A fitted model's guesses (not first-principles results).

ML-r2SCAN run on AuV gate on a-SiO2 (remark: a learned potential made the glass; this method failed a lab check) finished: effective work function = 4.36 eV
ML-r2SCAN run on Pt3Tl gate on a-ZrO2 (remark: a learned potential made the glass; this method failed a lab check) finished: effective work function = 4.68 eV
ML-r2SCAN run on IrSi3 gate on a-HfSiO4 (remark: a learned potential made the glass; this method failed a lab check) finished: effective work function = 4.31 eV
ML-r2SCAN run on crystalline Bi3Ca on amorphous Al2O3 (remark: a learned potential made the glass; this method failed a lab check) finished: effective work function = 3.79 eV
ML-r2SCAN run on ZrLu gate on a-ZrO2 (remark: a learned potential made the glass; this method failed a lab check) finished: effective work function = 3.61 eV
ML-r2SCAN run on La gate on a-SiO2 (remark: a learned potential made the glass; this method failed a lab check) finished: effective work function = 3.18 eV
ML-r2SCAN run on crystalline PtW on amorphous Al2O3 (remark: a learned potential made the glass; this method failed a lab check) finished: effective work function = 4.87 eV
ML-r2SCAN run on crystalline WTc gate on a-HfO2 (remark: a learned potential made the glass; this method failed a lab check) finished: effective work function = 4.15 eV
ML-r2SCAN run on MoN gate on a-HfO2 (remark: a learned potential made the glass; this method failed a lab check) finished: effective work function = 4.13 eV
ML-r2SCAN run on Hf3Ta gate on a-HfO2, with 7 O/nm² at the interface (remark: a learned potential made the glass; this method failed a lab check) finished: effective work function = 3.50 eV
ML-r2SCAN run on Tc3V gate on a-HfO2, with 4.5 O/nm² at the interface (remark: a learned potential made the glass; this method failed a lab check) finished: effective work function = 4.44 eV
ML-r2SCAN run on crystalline Ta3NbC4 gate on a-HfO2 (remark: a learned potential made the glass; this method failed a lab check) finished: effective work function = 3.95 eV
ML-r2SCAN run on crystalline TaZr on amorphous HfSiO4 (remark: a learned potential made the glass; this method failed a lab check) finished: effective work function = 3.98 eV
ML-r2SCAN run on Ta3Sc gate on a-HfO2 (remark: a learned potential made the glass; this method failed a lab check) finished: effective work function = 3.48 eV
ML-r2SCAN run on ReBi gate on a-Al2O3 (remark: a learned potential made the glass; this method failed a lab check) finished: effective work function = 4.22 eV
ML-r2SCAN run on crystalline AgTi gate on a-HfO2 (remark: a learned potential made the glass; this method failed a lab check) finished: effective work function = 3.68 eV